Approximate values from a learned model

| Compound | Symmetry | System | Theory | Remark | Result |
|---|---|---|---|---|---|
| amorphous Si7P3Ge4Se86 | - | - | ML-r²SCAN+rVV10 | a learned potential made the glass | E_form -0.05 eV atom⁻¹ |
| PbF2(111) (fluorite type) with a Ga(010) overlayer | - | - | ML-r²SCAN+rVV10 with HSE06 band edges | - | n-type SBH 2.12 eV |
| a-Sc2O3–Al2O3–GeO2 (44.4 mol% Sc2O3, 40.7 mol% Al2O3, 14.8 mol% GeO2) | - | - | an ML model of a learned potential | - | mass per unit volume 3.49 g/cc |
| cubic Cs2TeCl6(111) with a tetragonal Zn3P2(001) overlayer | - | - | ML-r²SCAN+rVV10 | this method failed a lab check | ideal work of separation 0.38 J m-2 |
| YSi(010) (CrB type) with a Mo(110) overlayer | - | - | ML-r²SCAN+rVV10 | this method failed a lab check | ideal work of separation 2.81 J m-2 |
| hexagonal HfSc3Ru2(20-21) surface | P-6c2 | - | ML-DFT (PBEsol) | - | E_vac − EF 3.42 eV |
| rhombohedral NaGaO2 | R-3m | - | ML-DFT (r2SCAN) | - | enthalpy of formation -2.04 eV atom⁻¹ |
| SrZrB2S6 | R-3 | - | ML-hybrid DFT (HSE06) | - | estimated band gap 2.56 eV |
| AlSi3 on amorphous HfSiO4 | - | - | ML-DFT (r2SCAN) | a learned potential made the glass; this method failed a lab check | effective metal work function 3.93 eV |
| Sr7Sn6Pd2 | C2/m | - | ML-DFT (r2SCAN) | - | bulk elastic modulus 38.9 GPa |
| tetragonal La4RuIr(001) surface | I4/mmm | - | ML-DFT (PBEsol) | - | surface energy per unit area 0.61 J m-2 |
| YS contact to GaSb(110) | - | - | ML-r²SCAN with HSE06 band edges | this method failed a lab check | n-type SBH 0.57 eV |
| BaNb2MoO6 | P-62m | (0001) surface | ML-DFT (r2SCAN) | - | ionization energy 1.55 eV |
| orthorhombic Hf3V4Tc6 | Immm | - | ML-DFT (r2SCAN) | - | modulus of elasticity in shear 95 GPa |
| bcc Nb | - | dilute-limit Si incorporation | ML-DFT (r2SCAN) | - | solution energy E_sol (elemental solute reference) -1.10 eV |
| WNi4 on 6H-SiC(0001) | - | - | ML-r²SCAN with HSE06 band edges | this method failed a lab check | n-type SBH 1.29 eV |
| SrCu2Po2IBrO6 | P-1 | at 300 K | ML-DFT (r2SCAN) | - | lattice contribution to thermal conductivity in the isotopically pure limit 1.76 W/mK |
| tetragonal NH4TlBr4 | I41/a | - | ML-r²SCAN+rVV10 | - | modulus of elasticity in shear 5.5 GPa |
| TbAl3(NdO3)4 | R32 | - | ML-DFT (r2SCAN) | - | effective hole mass 2.20 m₀ |
| Al with Au in solid solution (800 K) | - | - | ML-DFT (r2SCAN) | - | intergranular segregation free energy -0.43 eV |
| monoclinic Ni13In9(110) surface | C2/m | - | ML-DFT (r2SCAN) | - | E_vac − EF 4.35 eV |
| hexagonal SrMgAg | P-62m | - | ML-DFT (r2SCAN) | - | estimated band gap 0.00 eV |
| tetragonal LuRh4 | I4/m | - | ML-DFT (r2SCAN) | - | electron-phonon resistivity at 300 K 36.1 μΩ·cm |
| monoclinic MgTi2O5 | C2/c | at 300 K | ML-DFT (r2SCAN) | - | lattice contribution to thermal conductivity in the isotopically pure limit 7.4 W/mK |
| hexagonal TaSi2(10-10) with a tetragonal NbP(001) overlayer | - | - | ML-r²SCAN+rVV10 | this method failed a lab check | ideal work of separation 4.46 J m-2 |
| tetragonal Y2BiO2(001) with a tetragonal CoSn2(101) overlayer | - | - | ML-r²SCAN+rVV10 | this method failed a lab check | ideal work of separation 2.12 J m-2 |
| KErCr2O8 | C2/c | (001) surface, from the bulk band edges | ML-hybrid DFT (HSE06) | 4f levels left out | ionization energy 8.11 eV |
| amorphous H56C20Al15O9 at 2.309 g/cm³ | - | - | ML-r²SCAN+rVV10 | a learned potential made the glass | modulus of elasticity in tension 162 GPa |
| monoclinic Ra3Fe10SiO20 | C2/m | - | ML-r²SCAN+U | - | bulk elastic modulus 103 GPa |
| orthorhombic Mn3O5 | Cmmm | paired Mn-on-O and O-on-Mn antisites, charge: 0 | ML-DFT (r2SCAN) | - | energy required to interchange two atoms on nearby lattice sites 8.87 eV |
| trigonal AcSc(PO4)2 | P-3m1 | - | ML-DFT (r2SCAN) | - | effective mass of electrons 1.43 m₀ |
| Cu3HfO5 | P21/c | - | ML-DFT (r2SCAN) | - | effective mass of electrons 5.6 m₀ |